tetragonal GdY3Si2W2O16 [I-4, tetragonal] | ML-HSE06 | electronic dielectric constant 3.78